According to ML-r²SCAN+rVV10 with HSE06 band edges, InGa3N4(010) (Cm) [wurtzite (11-20)] covered by LaMg(100) (Pm-3m) (remark: this method failed a lab check) has an n-type Schottky barrier height of 0.4 eV.
At the ML-r²SCAN+rVV10 with HSE06 band edges level, AlInN2(010) (Pmc21) [wurtzite (10-10)] covered by CoPt(100) (P4/mmm) (remark: this method failed a lab check) shows an n-type Schottky barrier height of 0.8 eV.
According to ML-r²SCAN+rVV10 with HSE06 band edges, Ba2OTe(001) (P4/nmm) covered by Ag(110) (Fm-3m) (remark: this method failed a lab check) has an n-type Schottky barrier height of 0.5 eV.
At the ML-r²SCAN+rVV10 with HSE06 band edges level, Ge4As2Te7(0001) (R-3m) covered by SrTl(110) (Pm-3m) (remark: this method failed a lab check) shows an n-type Schottky barrier height of 0.0 eV.